Neither calculated nor measured, every value below is a machine-learned model's estimate of what the named method would find. Some random noise has been added.

With estimated HSE06, the interstitial trapping energy (energy before capture minus energy after, neutral charge states throughout) for a single Au interstitial held at the vacancy-dopant cluster P3V in Ge (Fd-3m) is about 3.9 eV.
In estimated HSE06, the association energy (energy released on pairing, with all species neutral) associated with a defect pair in monolayer MoS2 with the V_Mo defect next to P substituting for Mo is 1.82 eV.
Result for W2C(111) (ζ-Fe2N structure) coated with Tl(0001), with Cl at an areal density of 3.4 nm^-2 at the boundary (remark: this method has passed no lab check, and failed one on pairs that react), estimated r2SCAN+rVV10 level, separation energy per unit area (after relaxation, impurity kept on the side that minimizes the energy): 1.0 J/m2.
For the neutral binding energy (referenced to the two isolated neutral defects, positive if pairing is favoured) for β-Ga2O3 with Ti at a site normally held by Ga sitting right next to one F atom in an interstitial position, the estimated HSE06 value is 4.1 eV.
The estimated HSE06 prediction for the binding energy (energy released when two neutral defects form a neutral pair) of GaAs (F-43m) with a single As vacancy sitting right next to Mo at a site normally held by Ga is 0.8 eV.
In the estimated HSE06 description of the 1NN complex of Sn substituting for Hf with substitutional Li on the Hf site in monoclinic HfO2, the neutral-pair binding energy is 0.4 eV.
The neutral complex binding energy for a defect pair in SiGe with Co on the Ge sublattice next to the Ag_i defect, according to estimated HSE06, is 1.7 eV.
This section concerns Ni at an interstitial site sitting between the GdSi (FeB type) film and the Si(110) surface (remark: an idealized interface), whose interfacial dopant segregation energy in estimated r2SCAN is -1.9 eV.
Density functional theory with estimated r2SCAN puts the segregation energy (energy change on moving the dopant from inside the semiconductor to its most stable interface site) for one As atom in place of a host Si atom at the buried interface of amorphous Al2Hf2O7-covered Si(001) (remark: an idealized interface; a learned potential made the glass) at about -0.1 eV.
What does estimated HSE06 give for the pair dissociation energy (energy needed to split the neutral pair into isolated neutral defects) of Sb substituting for Si in the first coordination shell of the B interstitial in SiGe (F-43m)? 0.6 eV.
